The following values are all machine-learning estimates of the named functional's results, rather than calculations or measurements. Some random noise has been added.

Checked the surrogate r2SCAN+rVV10 work of separation for the NiAl(110)/Y-ended aluminium diboride-type YB2(0001) interface with 5.3 atoms of F per square nanometre (remark: this method has passed no lab check, and failed one on pairs that react) and got 1.17 J/m².
For the nearest-neighbour configuration of Bi on the O sublattice and the Ta_i defect in Sc2O3, the neutral complex binding energy at the surrogate HSE06 level of theory is 3.3 eV.
Result for the Cu(111)/B-ended aluminium diboride-type ZrB2(0001) interface after the addition of an amount of H equivalent to 0.25 ML (remark: this method has passed no lab check, and failed one on pairs that react), surrogate r2SCAN+rVV10 level, relaxed film-substrate work of separation: 2.9 J/m².
In the case of an interstitial Al atom and the H interstitial side by side in ZnO (P63mc), the pair dissociation energy (energy needed to split the neutral pair into isolated neutral defects) from surrogate HSE06 is 1.41 eV.
For a system consisting of an interstitial F atom at the interface of Si(110) with an overlayer of La (remark: an idealized interface), the surrogate r2SCAN best-site segregation energy (interface minus semiconductor interior) is -3.6 eV.
The surrogate HSE06 prediction for the cumulative binding energy of a complex of one vacancy and one In and three S on adjoining lattice sites in silicon (remark: all defects neutral) is about 8.9 eV.
[surrogate HSE06] The binding energy (neutral pair relative to its separate neutral parts, positive if bound) for bixbyite Sc2O3 with one H atom in place of a host O atom sitting right next to the As-on-O substitution is 0.0 eV.
In the case of orthorhombic Si2N2O containing one Cu atom in place of a host Si atom and one C atom in place of a host O atom as nearest neighbours, the pair binding energy (energy of the isolated neutral defects minus that of the neutral pair) from surrogate HSE06 is 2.6 eV.
Our surrogate r2SCAN+rVV10 estimate of the relaxed separation energy per unit area for a film of Ca(001) on β-gallia-type Ga2O3(100) with 4.6e14 atoms/cm² of S at the interface (remark: this method failed a lab check: a work of adhesion's change between two substrates) is 1.51 J/m2.
The surrogate r2SCAN functional places the best-site segregation energy for a single Zn atom replacing Si at the junction of ZrCr2 and Si(001) (remark: an idealized interface) at about -2.4 eV.
Surrogate HSE06 predicts the binding energy (drop in energy from two distant neutral defects to one neutral pair) for Te on a host lattice site and the Zn_Si substitutional defect side by side in Si (Fd-3m) to be 2.8 eV.
In the surrogate r2SCAN description of P at a site normally held by Si at the plane of contact between ZrH and Si(110) (remark: an idealized interface), the interface segregation energy (lowest-energy interface site minus semiconductor bulk site) is about -0.8 eV.
The defect binding energy (pair and separate parts all uncharged, positive means bound) for the 1NN complex of a single Li interstitial with the Ge_Cd substitutional defect in zinc-blende CdTe, according to surrogate HSE06, is 0.5 eV.
Surrogate HSE06 predicts the defect-pair binding energy for zinc-blende AlAs containing the Fe_i defect and Si substituting for As as nearest neighbours (remark: all defects neutral) to be 2.2 eV.
When S occupying one N site immediately neighbouring Cr occupying one Al site in wurtzite AlN is treated with surrogate HSE06, the neutral-pair binding energy (positive when the pair is more stable than its separate neutral parts) is 1.4 eV.
We consider a vacancy whose nearest neighbours include one C and two Mg in silicon (remark: all defects neutral), for which the surrogate HSE06 total vacancy-dopant binding energy is 3.9 eV.
The surrogate HSE06 prediction for the binding energy (drop in energy from two distant neutral defects to one neutral pair) of an extra Ti atom between lattice sites and Cu on a host lattice site on neighbouring sites in germanium is 2.3 eV.
